compound & symmetry & functional & ideal solar conversion efficiency of a 0.5 micron thick PV cell without phonon-assisted absorption [%] \\
\hline
orthorhombic CoMg$_3$O$_4$ & #65 & ML-r2SCAN+U shifted to the HSE06 gap & 0.0 \\